Estimates, from a fitted model

ML-estimated Debye temperature Θ_D [K]:
Ir0.89Pt0.11Te2: 203
PrPd2B2C: 376
NbPPt: 318
Dy4RuHg: 192
Sr2VHO4 (Cmc21): 390
Pd0.03Ni2.97S2: 409
AuB5H11Ti3: 461
LaSb2Se2: 217
Mg2MnO4: 670
EuV2P2: 354
Cr1.98Er0.02CuS4: 339
La0.16DyY0.84Si (P4/nmm): 295
La2.25B0.75SbO3 (C2/m): 287
CdRh2S4 (Fd-3m): 283
BiBr2: 117
Ba0.15Ca0.85MnO3 (P63/mmc): 577
RbCa3Ru4O12: 462
YSc2Cu8Ag2: 303
Tb3Ge2BiTe8: 180
GaOs2 (Fd-3m): 331
Ca3Y2Si3O12 (Ia-3d): 628
Ba0.89Ir4P2.4Sb9.6: 257
BaCrFeP2 (I4/mmm): 353
Rh2Au: 307